Learned estimates of DFT results (not first-principles results):

ML-r²SCAN+rVV10 with HSE06 band edges run on Cr(110)/LaOCl(001) finished: n-SBH = 1.39 eV
ML-r²SCAN+rVV10 with HSE06 band edges run on Ni(111)/TiO2-ended SrTiO3(001) finished: n-SBH = 0.40 eV
ML-r²SCAN+rVV10 with HSE06 band edges run on Zr(0001) on LiF(001) (rock salt structure) finished: n-SBH = 4.80 eV
ML-r²SCAN+rVV10 with HSE06 band edges run on Na(110)/PbO(001) finished: n-SBH = 0.15 eV
ML-r²SCAN+rVV10 with HSE06 band edges run on Pb(111)/rutile-type GeO2(110) finished: n-SBH = 0.34 eV
ML-r²SCAN+rVV10 with HSE06 band edges run on CuPd(110)/TiO2-ended BaTiO3(001) finished: n-SBH = 0.25 eV
ML-r²SCAN+rVV10 with HSE06 band edges run on Al(001) on NaTaO3(010) (orthorhombic perovskite structure) finished: n-SBH = 0.05 eV
ML-r²SCAN+rVV10 with HSE06 band edges run on Cu(111)/CeO2(111) finished: n-SBH = 0.80 eV
ML-r²SCAN+rVV10 with HSE06 band edges run on TiAl(101) on B2O3(01−11) (trigonal boria structure) finished: n-SBH = 3.05 eV
ML-r²SCAN+rVV10 with HSE06 band edges run on Cu(001) on Mg2SiO4(100) (olivine structure) finished: n-SBH = 3.30 eV
ML-r²SCAN+rVV10 with HSE06 band edges run on Pb(111)/ScN(001) finished: n-SBH = -0.18 eV
ML-r²SCAN+rVV10 with HSE06 band edges run on TiAl(101)/MgF2(110) finished: n-SBH = 2.45 eV
ML-r²SCAN+rVV10 with HSE06 band edges run on Cu3Au(111)/GaPO4(01−12) finished: n-SBH = 2.58 eV
ML-r²SCAN+rVV10 with HSE06 band edges run on TiAl(101)/MgF2(100) finished: n-SBH = 2.40 eV
ML-r²SCAN+rVV10 with HSE06 band edges run on Bi(0001) on Zr-ended SrZrO3(101) (orthorhombic perovskite structure) finished: n-SBH = 2.61 eV
ML-r²SCAN+rVV10 with HSE06 band edges run on Tl(0001) on Sr-ended SrHfO3(010) (orthorhombic perovskite structure) finished: n-SBH = 2.68 eV